Estimated by a model fitted to DFT

ZnGaInO4 (P2/m, #10), tin–tin defect pair (Sn(Zn)–Sn(In)), ordered mixed crystal; surrogate HSE06 hybrid DFT; E_bind (positive means attraction) for E_F at midgap: -0.59 eV